Estimated by a model fitted to DFT

cubic SrO(100) grown on scheelite CaWO₄(001) by ML-predicted r2SCAN+rVV10 → W_sep 0.71 J/m2
rhombohedral Ni₃S₂(101̄1) grown on hexagonal BN(0001) by ML-predicted r2SCAN+rVV10 (remark: this method failed a lab check: work of separation) → W_sep 0.37 J/m2
anti-ThCr2Si2-type Gd₂BiO₂(103) grown on tetragonal Hf₅Te₄(110) by ML-predicted r2SCAN+rVV10 → W_sep 1.13 J/m2
hexagonal Zr₃Al₃C₅(0001) grown on rosiaite-type PbSb₂O₆(112̄0) by ML-predicted r2SCAN+rVV10 (remark: this method failed a lab check: work of separation) → W_sep 3.01 J/m2
tetragonal CoSn₂(100) grown on monoclinic Pd₇Se₂(100) by ML-predicted r2SCAN+rVV10 → W_sep 2.66 J/m2
cubic ZrMo₂(110) grown on tetragonal BiOF(001) by ML-predicted r2SCAN+rVV10 (remark: this method failed a lab check: work of separation) → W_sep 1.59 J/m2
cubic AlP(110) grown on orthorhombic SrZnO₂(101) by ML-predicted r2SCAN+rVV10 → W_sep 1.31 J/m2
cubic LaPt₂(110) grown on α-SnWO₄(010) by ML-predicted r2SCAN+rVV10 (remark: this method failed a lab check: work of separation) → W_sep 2.13 J/m2